Estimates, from a fitted model

# ML-estimated work function [electron-volts]; ML-estimated enthalpy of formation [eV/atom]; ML-estimated thermal conductivity [W/(m K)]
Bi$_6$LaS$_8$ | 4.97 -0.62 0.79
R$\bar{3}$m Eu$_2$SeTe$_2$ | 4.01 -1.7 1.87
Mg$_2$Mn | 3.79 0.03 18.6
AsAuSe$_4$ | 5.41 -0.07 1.46
TeIBr | 5.03 -0.21 0.64
Pnnm Sc$_{3.2}$Al$_{0.8}$Se$_3$ | 3.42 -1.6 6.2
Co0.99Rh0.01 | 4.91 -0.02 134
Cs$_3$N | 1.76 -0.11 0.77
NaMn2As2 | 3.18 -0.45 3.00
PdCaO2 | 4.45 -2.0 7.2
FTe$_2$ | 5.11 -0.8 2.04
PtC | 5.45 0.29 25.4
La$_{0.29}$Sr$_{0.71}$B$_6$ | 2.53 -0.45 22.7
Na0.98Ba0.02 | 2.64 0.00 98
W$_{0.97}$Ru$_{0.03}$Te$_2$ | 4.85 -0.13 5.5
Cs6SrGd2Sb2S12 | 3.84 -1.5 0.55
AlRb | 1.89 0.00 8.0
ZrCd2 | 4.05 -0.22 20.7
La0.5Sr0.5B6 | 2.63 -0.47 40.2
Nd$_{0.1}$Sr$_{0.9}$B$_6$ | 2.90 -0.46 18.9
PbBi$_{1.21}$Sb$_{0.79}$Te$_4$ | 5.09 -0.22 0.93
ClSbTe | 5.17 -0.45 1.17
R$\bar{3}$m BiO$_2$SbTe | 4.75 -1.0 1.22
La$_{0.85}$Nd$_{0.15}$ | 3.21 -0.04 9.8
Sr0.21La0.79B6 | 2.53 -0.51 67
AgCeNS | 3.76 -1.3 2.96
Ba$_{0.3}$Sm$_{0.7}$ | 2.35 -0.03 4.19
Cl$_8$EuIn$_2$ | 4.90 -1.7 0.82
Co$_{0.1}$Re$_{0.9}$ | 5.06 -0.06 33.7
KNZn | 2.80 -0.19 6.7
La$_{0.6}$Ca$_{0.4}$B$_6$ | 2.71 -0.47 45.7
Zr$_{0.1}$Ti$_{0.9}$C$_{0.95}$ | 4.31 -1.0 34.2